{"compound": "TiAl6AgPt4", "space_group": "P4/mmm", "method": "ML-r²SCAN", "elastic constant (C12) [GPa]": 126}
{"compound": "GaGeTc", "space_group": "Cmcm", "method": "ML-r²SCAN", "elastic constant (C12) [GPa]": 108}